All results below come from a machine-learned surrogate that estimates what the named method would give; none is a calculation or measurement. Some random noise has been added.

This section concerns the AuSn/Si(110) heterointerface hosting the Zr_i defect (remark: an idealized interface), whose segregation energy (energy change on moving the dopant from inside the semiconductor to its most stable interface site) in estimated r2SCAN is about -2.50 eV.
Within the estimated HSE06 approximation, the binding energy (energy released when two neutral defects form a neutral pair) for the first-neighbour pair formed by Cl occupying one O site and an empty O lattice site in cuprite Cu2O takes the value 0.9 eV.
The estimated r2SCAN data give the relaxed interfacial work of separation for WSi2(001) (molybdenum disilicide structure) coated with K(110), with 2.17 ML of Ti at the boundary (remark: not checked against measurements) as 0.6 J/m².
Question: For the Cr(110)/rock salt-type ZrN(110) boundary decorated with B at a dose of 7.9e14 cm^-2 (remark: not checked against measurements), what is the work of separation after relaxation in estimated r2SCAN? Answer: 4.0 J/m2.
Modelling anatase TiO2 with the N-on-O substitution sitting right next to Se occupying one O site with estimated HSE06, one finds that the pair binding energy (energy of the isolated neutral defects minus that of the neutral pair) is about 0.15 eV.
Turning to Sb(0001) on X1 oxyorthosilicate-type La2SiO5(100) with 7.6 atoms of Cl per square nanometre between them (remark: not checked against measurements), the estimated r2SCAN relaxed separation work amounts to 0.54 J/m².
The estimated r2SCAN number for the interface segregation energy (lowest-energy interface site minus semiconductor bulk site) of an interface between Ga (α-gallium) and SiGe(001) containing the Zn-on-Si substitution (remark: an idealized interface) is about -0.57 eV.
Checked the estimated HSE06 binding energy (drop in energy from two distant neutral defects to one neutral pair) for the nearest-neighbour configuration of B at an interstitial site and Ni on a host lattice site in germanium and got about 2.6 eV.
Checked the estimated r2SCAN+rVV10 relaxed film-substrate work of separation for Be(0001) on MoB2(10-14) (rhombohedral MoB2 structure) with O impurities at 8.6e14 cm⁻² trapped beneath the film (remark: this method has passed no lab check, and failed one on pairs that react) and got about 0.7 J/m².
For an overlayer of Au(111) on orthorhombic perovskite-type LaScO3(001) with 3.6 atoms of S per square nanometre at the buried interface (remark: this method failed a lab check: a work of adhesion's change between two substrates), estimated r2SCAN+rVV10 gives the relaxed work of separation (cost per unit area of detaching the film, with the impurity on the more favourable face) as 0.7 J/m².
Here the binding energy for Al substituting for Zn immediately neighbouring one Bi atom in place of a host S atom in ZnS (F-43m) (remark: all defects neutral) is given by estimated HSE06 as about 2.84 eV.
For TiN(001) on TiSi2(111) (C49 structure) with 13.1 O atoms per square nanometre where the two meet (remark: not checked against measurements), we find the estimated r2SCAN interfacial work of separation (both surfaces relaxed, impurity retained by the one that binds it more strongly) to be about 0.10 J/m2.
We report the estimated r2SCAN dopant segregation energy (positive if the dopant prefers the semiconductor interior to every interface site) for one Ag atom in an interstitial position where Re meets Si(001) (remark: an idealized interface) as -2.7 eV.
Within the estimated r2SCAN+rVV10 approximation, the relaxed work of separation for the Pb(111)/Hf-ended aluminium diboride-type HfB2(0001) boundary decorated with H at a coverage of 1.43 ML (remark: this method has passed no lab check, and failed one on pairs that react) takes the value 0.75 J/m2.
The table lists the estimated r2SCAN segregation energy for the Ru_i defect at the interface between Zn and Si(111) (remark: an idealized interface) as about -2.18 eV.
